Estimates from a network trained on simulations:

compound, method, remark, density [g/cm³]
glassy B14Ni29Ta57, ML-r2SCAN, a learned potential made the glass, 14.19
amorphous Ge5Se73Zn22, ML-r2SCAN+rVV10, a learned potential made the glass, 4.50
amorphous Hf60Al20Se20 oxide, ML-r2SCAN+rVV10, a learned potential made the glass, 7.35
Ta2O5-doped ZrO2 glass (24.2 mol% Ta2O5), ML-r2SCAN+rVV10, a learned potential made the glass, 6.59
"PbO-SiO2 glass (42 mol% SiO2, balance PbO)", ML-r2SCAN+rVV10, a learned potential made the glass, 6.26
amorphous Ni72Zn28 oxynitride with 50% N, ML-r2SCAN+rVV10, a learned potential made the glass, 5.75
Ge13Sb26Se61 glass, ML-r2SCAN+rVV10, a learned potential made the glass, 4.82
"SiO2-CaO-GeO2 glass (13 mol% CaO and 12 mol% GeO2, balance SiO2)", ML-r2SCAN+rVV10, a learned potential made the glass, 2.57